# Surrogate-model predictions (not first-principles results)

[ML-HSE06 with spin–orbit coupling] junction between Al0.9375Ga0.0625As0.1875P0.8125 and In0.25Ga0.75P, pseudomorphic on Al0.5Ga0.5P(001) (remark: this method failed a lab check): hole barrier from the first layer into the second = -0.50 eV
[ML-r²SCAN] CoZn3S4 (P-43m, cubic): predicted band gap = 1.66 eV
[ML-r²SCAN+U] Fe3Cr2TiP6O24 (P1, triclinic), neutral vacancy on the titanium sublattice (V_Ti), Ti-rich conditions: formation energy = 9.01 eV
[ML-r²SCAN] Ti6Nb2HC3N (P1, triclinic): shear modulus = 108 GPa
[ML-r²SCAN+rVV10 with HSE06 band edges] AlAs(100) [F-43m]/MoSe2(0001) [P63/mmc] junction: valence offset (film less substrate) = 0.42 eV
[ML-r²SCAN] MoIn2O6 (P42/mnm, tetragonal): electronic permittivity = 5.80
[ML-r²SCAN on a learned potential's paths] Si3Ge2O10 (R3m, rhombohedral), oxygen diffusion via vacancies, ion charge: -2, path: the easiest: migration barrier = 0.95 eV
[ML-r²SCAN] Mn2NiSb (Pmn21): plasma frequency = 2.69 eV
[ML-r²SCAN] crystalline Nb3Ti on amorphous HfSiO4 (remark: a learned potential made the glass): unrelaxed work of separation = 2.56 J/m²
[ML-r²SCAN+rVV10] Co13H29N29Zr29 glass (2.212 g/cm3) (remark: a learned potential made the glass): Young's modulus = 148 GPa
[ML-r²SCAN] B22Co14Fe55Si9 glass (remark: a learned potential made the glass): formation energy = -0.05 eV/atom
[ML-r²SCAN] CuNiKGe2 (Pmma, orthorhombic): plasma frequency = 3.98 eV
[ML-r²SCAN] SrLa4Co2 (P-1), (301) surface: work function = 2.58 eV
[ML-r²SCAN, from the Fermi surface] Au4Zr5Al (P-1, triclinic): mean plasma frequency = 2.96 eV
[ML-r²SCAN] BaAg2SnS4 (P3121): electron effective mass = 0.263 m_e
[ML-HSE] AgInGeTe4 (I-4), Mg on In's site (remark: further charges may be stable): transition level above valence band (0/-1) = 0.02 eV
[ML-r²SCAN] YAuSnS3 (Pnma), neutral Y vacancy, Y-rich: formation energy = 7.46 eV
[ML-r²SCAN] Y (P63/mmc, hexagonal), dilute Sn impurity: heat of solution from its element = -1.70 eV
[ML-r²SCAN] As25S70Te5 glass (remark: a learned potential made the glass): static dielectric constant = 7.9
[ML-r²SCAN+rVV10] (001)-oriented YB2O4Cl surface (P-1, triclinic): ionization potential = 8.30 eV
[ML-HSE06 with spin–orbit coupling] junction between GaAs0.625Sb0.375 and In0.6875Ga0.3125As0.8125P0.1875, pseudomorphic on InP(001) (remark: this method failed a lab check): electron barrier from the first layer into the second = -0.36 eV
[ML-r²SCAN+rVV10, quasi-harmonic to first order] Ag2ScYTe4 (P321, trigonal): mean linear thermal expansion at 300 K by r2SCAN = 14.1 10⁻⁶/K
[ML-r²SCAN+rVV10] amorphous Si77H16P7 at 2.093 g/cm³ (remark: a learned potential made the glass): formation energy = 0.21 eV/atom
[ML-r²SCAN+rVV10] TlI(010) [Cmcm] grown on AlSb(110) [F-43m] (remark: this method failed a lab check): work of separation = 0.36 J/m²
[ML-r²SCAN and HSE06] Zn2Ba2OSe2F2 (I4/mmm, tetragonal): static dielectric constant = 16.3
[ML-r²SCAN+rVV10] NaBr(100) [Fm-3m] grown on AgBr(100) [Fm-3m], fit 2 (remark: this method failed a lab check): work of separation = 0.41 J/m²
[an ML model of a dielectric-dependent hybrid with spin–orbit coupling] β-AlGaO3/β-Al1.5Ga0.5O3 on β-Al0.5Ga1.5O3(001) (remark: this method failed a lab check): hole barrier from the first layer into the second = 0.17 eV
[ML-HSE] Cr2FeAg6F16 (F-43m): predicted band gap = 0.54 eV
[an ML model of a learned potential] amorphous Al37Y33Si25Ti5 oxide: density = 3.61 g/cm³
[ML-HSE] CS (P63mc, hexagonal): predicted band gap = 3.04 eV
[ML-r²SCAN+rVV10 with HSE06 band edges] monolayer WSSe (Se side down) on Mo(111) (remark: this method failed a lab check): electron barrier = 0.75 eV
[ML-r²SCAN] BaY2Fe2Te3Rh10 (P-3m1, trigonal): plasma frequency = 2.48 eV